Estimates for ideal, clean interfaces

Task: estimate the estimated r²SCAN+rVV10 result for RuAl(110) on PdSi(011) (MnP structure) (remark: this method has passed no lab check, and failed one on pairs that react).
Answer: separation work 3.12 J/m²

Task: estimate the estimated r²SCAN+rVV10 result for Fm-3m NiSi2 (111) grown on R-3c Ga2O3 (0001) (remark: this method failed a lab check: work of separation).
Answer: ideal work of separation (W_sep) 1.24 J/m²

Task: estimate the estimated r²SCAN+rVV10 result for I4/mcm Ni2B (101) grown on P2_1/c PrCuS2 (001) (remark: this method failed a lab check: work of separation).
Answer: ideal work of separation (W_sep) 1.8 J/m²

Q: What does estimated r²SCAN+rVV10 give for P4/nmm BaZrN2 (001) grown on Fm-3m PbS (110)?
A: The ideal work of separation (W_sep) is 0.65 J/m².

Q: What does estimated r²SCAN+rVV10 give for C2/m TaSb2 (001) grown on Pnnm CuSe2 (001)?
A: The ideal work of separation (W_sep) is 2.76 J/m².

Q: What does estimated r²SCAN+rVV10 give for Immm Ti3B4 (001) grown on Im-3m Cr (110)?
A: The ideal work of separation (W_sep) is 3.31 J/m².

Task: estimate the estimated r²SCAN+rVV10 result for Pm-3m CuAu3 (110) grown on I-42d CuAlSe2 (110) (remark: this method failed a lab check: work of separation).
Answer: ideal work of separation (W_sep) 1.39 J/m²

Q: What does estimated r²SCAN+rVV10 give for Pm-3m FeCo (110) grown on Cmce LaOS (111) (remark: this method failed a lab check: work of separation)?
A: The ideal work of separation (W_sep) is 1.35 J/m².

Task: estimate the estimated r²SCAN+rVV10 result for Im-3m V(100) on F-43m CdTe(100) (remark: this method failed a lab check: work of separation).
Answer: ideal work of separation (W_sep) 2.04 J/m²

Task: estimate the estimated r²SCAN+rVV10 result for I4/m Ti5Te4 (110) grown on P4mm BaTiO3 (210) (remark: this method failed a lab check: work of separation).
Answer: ideal work of separation (W_sep) 1.23 J/m²

Task: estimate the estimated r²SCAN+rVV10 result for P4_12_12 TeO2 (110) grown on I4_1/a CaMoO4 (112).
Answer: ideal work of separation (W_sep) 0.64 J/m²

Q: What does estimated r²SCAN+rVV10 give for P6_3/mcm Zr5Ge3 (0001) grown on Imm2 SrSi6N8 (010) (remark: this method failed a lab check: work of separation)?
A: The ideal work of separation (W_sep) is 2.1 J/m².

Q: What does estimated r²SCAN+rVV10 give for P4/nmm CuMnAs (100) grown on P6_3/mmc Zr (10-11)?
A: The ideal work of separation (W_sep) is 3.25 J/m².

Q: What does estimated r²SCAN+rVV10 give for F-43m ZnTe (110) grown on Pnnm CaBr2 (110)?
A: The ideal work of separation (W_sep) is 0.26 J/m².

Q: What does estimated r²SCAN+rVV10 give for P63/mmc Ru(0001) on I41/amd TiO2(101) (remark: this method failed a lab check: work of separation)?
A: The ideal work of separation (W_sep) is 1.33 J/m².

Q: What does estimated r²SCAN+rVV10 give for Pm-3n Nb3Pt (100) grown on P4/mmm Ca3BN3 (110) (remark: this method failed a lab check: work of separation)?
A: The ideal work of separation (W_sep) is 2.34 J/m².